Predictions of a model fitted to DFT for materials that may not exist (not calculations).

ML-r²SCAN on a learned potential's paths gives Ba hopping between interstitial positions in Ba2InFeS4 (space group I-4) (ion charge: 1, path: the easiest) a migration barrier of 0.60 eV. ML-r²SCAN on a learned potential's paths gives vacancy-mediated Ca self-diffusion in CaZn3Pt4O12 (space group Im-3) (ion charge: 1, path: the easiest) a migration barrier of 3.28 eV. ML-r²SCAN on a learned potential's paths predicts that Mg migration by the interstitial mechanism in MgGeAs2 (space group I-42d) (charge: 2, path: the easiest) has a migration barrier of 0.45 eV. ML-r²SCAN+rVV10 on a learned potential's paths gives vacancy-mediated Pb self-diffusion in PbS (space group Fm-3m) (ion charge: 2, path: the easiest) a migration barrier of 1.70 eV. ML-HSE06 on a learned potential's paths predicts that vacancy-mediated O self-diffusion in TaSbO5 (space group P21/m) (ion charge: 2, path: the easiest) has a migration barrier of 1.20 eV. ML-HSE06 on a learned potential's paths gives Ba migration by the vacancy mechanism in Ba2ThO4 (space group Pbca) (charge: 3, path: the easiest) a migration barrier of 1.14 eV. ML-r²SCAN on a learned potential's paths predicts that Ti hopping between interstitial positions in TiSnO4 (space group I41/a) (ion charge: 4, path: the easiest) has a migration barrier of 1.95 eV. ML-HSE06 on a learned potential's paths gives vacancy-mediated Cd self-diffusion in Cd4TeS3 (space group P-43m) (ion charge: 2, path: the easiest) a migration barrier of 0.78 eV.